Estimates, from a fitted model

Columns: ML-estimated band gap [eV]; ML-estimated thermal conductivity κ [W/(m K)]
SrCoClO2: 2.2 2.25
Gd3S2NO: 2.7 2.15
Ga0.8Al0.2Se: 2.2 9.1
Ba4.8Sn0.2Ga4Te4S7: 2.1 0.75
Ti5.95Zr0.05O11: 1.4 4.15
Na7VP4: 1.1 1.95
Dy0.6Gd0.4H3: 2.4 3.98
FeGa2.6Al0.4: 0.38 4.34
cesium tetrachloroaurate: 2.4 0.69
Cs3Sb2Br0.76I8.24: 1.9 0.252
orthorhombic RbNd(CO3)2 (Pmn2_1, No. 31): 5.8 1.35
Si0.15Na4.85ReO6: 2.8 2.34
Sc2C3N6: 3.9 8.0
GdV2AsO8: 2.6 3.26
Pt0.5Pd0.5S: 0.9 15.0
Zn0.19Mn0.81Cr2Se4: 1.2 2.75
monoclinic TeAsCl (P2_1/c, No. 14): 1.7 1.49
Na8V2Si2Hg3S16: 2.0 0.58
NdIr4In2Si4: 0.38 6.1
BiSBr0.11Cl0.89: 1.9 0.79
Sm2CBr2: 0.45 2.46
Hg0.21Ga0.79Sb0.8Te0.2: 0.45 2.78
Al0.95Ga0.05N: 5.9 43.0
I2O7: 3.1 5.6